{"compound": "MgAlSi", "space_group": "Imm2, orthorhombic", "method": "ML-DFT-r2SCAN", "ε″ (interband, 1.25 eV)": 29}
{"compound": "HfSnF6", "space_group": "P2/c, monoclinic", "method": "ML-r²SCAN+rVV10", "zero-point vibrational energy (ZPVE) [meV per atom]": 48}
{"compound": "Ra2CuO2S", "space_group": "P4/mmm", "method": "ML-DFT-r2SCAN", "lowest plasma frequency ω_p [eV]": 0.0}
{"compound": "Rb2ZrGe2O7", "space_group": "C2/c", "method": "ML-DFT-r2SCAN", "lattice vibrational free energy at 298 K [meV per atom]": 26}
{"compound": "Ti3SnBi", "space_group": "C2/m, monoclinic", "method": "ML-r²SCAN+rVV10", "ε″ (interband, 0.75 eV)": 36}
{"compound": "LiZnInF6", "space_group": "P-31c, trigonal", "method": "ML-r²SCAN+SOC", "E_g (r2SCAN+SOC) [eV]": 4.8}
{"compound": "Cd4In2Pt2S7O", "space_group": "P1, triclinic", "method": "ML-DFT-r2SCAN", "frequency of the highest longitudinal optical (LO) mode at the Γ point [cm^-1]": 461}
{"compound": "AuRh4Ge3", "space_group": "Pmmm, orthorhombic", "method": "ML-DFT-r2SCAN", "minimum unscreened plasma energy over polarizations [eV]": 3.0}
{"compound": "LaAg3Si", "space_group": "I4mm, tetragonal", "method": "ML-DFT-r2SCAN", "Young's modulus of elasticity [GPa]": 62}
{"compound": "Au8Ta", "space_group": "I4/mmm, tetragonal", "method": "ML-DFT-r2SCAN", "reflectivity for light of wavelength 633 nm [%]": 69}
{"compound": "BaLaZn10", "space_group": "Pmmm", "method": "ML-DFT-r2SCAN", "ε″ (interband, 5 eV)": 5.3}
{"compound": "VBi", "space_group": "P4/mmm, tetragonal", "method": "ML-DFT-r2SCAN", "Poisson's ratio": 0.28}